Surrogate-model predictions for possibly hypothetical materials (not calculations)

ML-r²SCAN run on AlVBO₄ (211) (Imma, No. 74), from the bulk band edges finished: VBM depth below vacuum = 4.15 eV
ML-r²SCAN run on MgBeS2 (P-4m2), (114) surface, from the bulk band edges finished: VBM depth below vacuum = 6.44 eV
ML-r²SCAN run on InIr(BO₃)₂ (01-12) (R-3, No. 148), from the bulk band edges finished: VBM depth below vacuum = 6.43 eV
ML-r²SCAN run on MgZrSc₂Ni₃O₈ (11-20) (R-3m, No. 166), from the bulk band edges finished: VBM depth below vacuum = 3.62 eV
ML-r²SCAN run on BiMgIO6 (Pmn21), (110) surface, from the bulk band edges finished: VBM depth below vacuum = 6.75 eV
ML-HSE run on Na3PdRh3O8 (R-3m), (11-20) surface, from the bulk band edges finished: VBM depth below vacuum = 5.29 eV
ML-HSE run on Hg₄SiO₄ (111) (P4₂/mmc, No. 131), from the bulk band edges finished: VBM depth below vacuum = 6.44 eV
ML-r2SCAN+rVV10 run on HgCdSeO (11-20) (R3m, No. 160), from the bulk band edges finished: VBM depth below vacuum = 5.40 eV
ML-r²SCAN run on Ce₄NTe₃Cl₃ (010) (Cmc2₁, No. 36), from the bulk band edges finished: VBM depth below vacuum = 4.39 eV
ML-r2SCAN+rVV10 run on Zn₈TlAl₇As₈S₈ (11-23) (R3m, No. 160), from the bulk band edges finished: VBM depth below vacuum = 5.38 eV
ML-HSE run on BeIn₂S₄ (10-1) (P2, No. 3), from the bulk band edges finished: VBM depth below vacuum = 7.15 eV
ML-HSE run on PrNd₂SmS₄O₂ (21-30) (P31m, No. 157), from the bulk band edges (remark: 4f levels left out) finished: VBM depth below vacuum = 5.77 eV